Machine-learning estimates, not calculations

4H-SiC, interstitial Be beside Cl substituting for C
functional: estimated HSE06
remark: shallow levels aren't counted
thermodynamic +2/+1 level above the valence band: 1.89 eV

α-quartz SiO2 (P3221), first-neighbour pair formed by K on the Si sublattice and the Ge_Si substitutional defect
functional: ML-estimated HSE06
remark: shallow levels aren't counted
-1/-2 level relative to the VBM: 3.39 eV

polar orthorhombic HfO2, 1NN complex of a single Hf vacancy with a single Cu interstitial
functional: estimated HSE06
remark: shallow levels aren't counted
transition level below conduction band (-1/-2): 4.36 eV

diamond cubic Si (Fd-3m), substitutional Ag on the Si sublattice paired with a C interstitial
functional: surrogate HSE06
remark: shallow levels aren't counted
ε(0/-1) − E_V: 0.63 eV